Estimates for ideal, clean interfaces

{"formula": "orthorhombic Cu2SnTe3(101)/cubic LaMg2(111) interface", "xc": "ML-estimated r2SCAN+rVV10", "separation work [J m⁻²]": 2.02}
{"formula": "P4/nmm ZrS(001) on F-43m AlP(100)", "xc": "ML-estimated r2SCAN+rVV10", "remark": "this method failed a lab check: work of separation", "separation work [J m⁻²]": 0.46}
{"formula": "cubic LaRh2(111)/cubic ThN(111) interface", "xc": "ML-estimated r2SCAN+rVV10", "separation work [J m⁻²]": 2.56}
{"formula": "MAX-phase Ti2AlN(0001)/α-MoGe2(101) interface", "xc": "ML-estimated r2SCAN+rVV10", "separation work [J m⁻²]": 4.49}
{"formula": "tetragonal Ti3Ge(101)/cubic ScAl3(111) interface", "xc": "ML-estimated r2SCAN+rVV10", "separation work [J m⁻²]": 2.9}
{"formula": "I-42d CuGaSe2(110) on Fm-3m CaS(100)", "xc": "ML-estimated r2SCAN+rVV10", "separation work [J m⁻²]": 0.56}
{"formula": "cubic Ir(110)/orthorhombic Ba5Sb4(201) interface", "xc": "ML-estimated r2SCAN+rVV10", "remark": "this method failed a lab check: work of separation", "separation work [J m⁻²]": 2.74}
{"formula": "tetragonal Sr4P2O(101)/orthorhombic Ag2BaSnSe4(010) interface", "xc": "ML-estimated r2SCAN+rVV10", "separation work [J m⁻²]": 0.65}
{"formula": "P-421m BaTe3(101) on R-3m SmSI(0001)", "xc": "ML-estimated r2SCAN+rVV10", "separation work [J m⁻²]": 0.26}
{"formula": "orthorhombic KNbO3(010)/cubic MgAl2O4(110) interface", "xc": "ML-estimated r2SCAN+rVV10", "separation work [J m⁻²]": 2.47}
{"formula": "ilmenite-type CaSnO3(0001)/orthorhombic LaFeO3(110) interface", "xc": "ML-estimated r2SCAN+rVV10", "separation work [J m⁻²]": 1.36}
{"formula": "cubic KZnF3(100)/tetragonal AgIn5Se8(001) interface", "xc": "ML-estimated r2SCAN+rVV10", "separation work [J m⁻²]": 0.48}
{"formula": "rhombohedral CaUO4(01-12)/tetragonal BaTiO3(100) interface", "xc": "ML-estimated r2SCAN+rVV10", "separation work [J m⁻²]": 0.98}
{"formula": "cubic FeRh(110)/cubic InP(100) interface", "xc": "ML-estimated r2SCAN+rVV10", "remark": "this method failed a lab check: work of separation", "separation work [J m⁻²]": 2.56}
{"formula": "antiperovskite Ti3InN(110)/pyrite-type CuS2(110) interface", "xc": "ML-estimated r2SCAN+rVV10", "separation work [J m⁻²]": 4.94}
{"formula": "cubic NdSe(100)/cubic TiC(100) interface", "xc": "ML-estimated r2SCAN+rVV10", "separation work [J m⁻²]": 1.59}
{"formula": "α-Ga(100)/cubic HfRu(110) interface", "xc": "ML-estimated r2SCAN+rVV10", "separation work [J m⁻²]": 3.02}
{"formula": "bcc Ta(111)/rhombohedral Ti5Al2C3(0001) interface", "xc": "ML-estimated r2SCAN+rVV10", "separation work [J m⁻²]": 3.89}
{"formula": "CuZn(110) on C-ended Ti3AlC(001) (antiperovskite structure)", "xc": "ML-estimated r2SCAN+rVV10", "remark": "this method has passed no lab check, and failed one on pairs that react", "ideal work of separation (W_sep) [J m⁻²]": 2.57}
{"formula": "monoclinic MgV2O6(10-1)/hexagonal SrAgP(10-10) interface", "xc": "ML-estimated r2SCAN+rVV10", "separation work [J m⁻²]": 0.54}
{"formula": "cubic CdTe(110)/orthorhombic Ag2GeS3(100) interface", "xc": "ML-estimated r2SCAN+rVV10", "separation work [J m⁻²]": 0.26}
{"formula": "cubic Li2Se(111)/monoclinic ZrSe3(001) interface", "xc": "ML-estimated r2SCAN+rVV10", "separation work [J m⁻²]": 0.32}
{"formula": "I-4 Cu2ZnGeTe4(001) on Fm-3m KCl(100)", "xc": "ML-estimated r2SCAN+rVV10", "separation work [J m⁻²]": 0.32}
{"formula": "rhombohedral RbLaSe2(10-14)/zinc-blende AlSb(110) interface", "xc": "ML-estimated r2SCAN+rVV10", "separation work [J m⁻²]": 0.49}
{"formula": "bcc Na(100)/cubic TiC(100) interface", "xc": "ML-estimated r2SCAN+rVV10", "separation work [J m⁻²]": 0.86}
{"formula": "Fm-3m Rh2P(100) on Pm-3n V3Sn(100)", "xc": "ML-estimated r2SCAN+rVV10", "separation work [J m⁻²]": 4.93}
{"formula": "cubic HoTl(111)/cubic Ir(110) interface", "xc": "ML-estimated r2SCAN+rVV10", "separation work [J m⁻²]": 4.46}
{"formula": "orthorhombic IrSi(101)/hexagonal ScB2(10-11) interface", "xc": "ML-estimated r2SCAN+rVV10", "separation work [J m⁻²]": 3.44}
{"formula": "hexagonal SrPd5(10-10)/orthorhombic PdGe(011) interface", "xc": "ML-estimated r2SCAN+rVV10", "separation work [J m⁻²]": 3.08}
{"formula": "cubic Ir(111)/hexagonal Ru(0001) interface", "xc": "ML-estimated r2SCAN+rVV10", "separation work [J m⁻²]": 6.3}
{"formula": "B20 PdGa(100)/rhombohedral Pt3Te4(0001) interface", "xc": "ML-estimated r2SCAN+rVV10", "separation work [J m⁻²]": 1.05}
{"formula": "trigonal Ge2As2Te5(0001)/trigonal CaZn2P2(0001) interface", "xc": "ML-estimated r2SCAN+rVV10", "separation work [J m⁻²]": 0.5}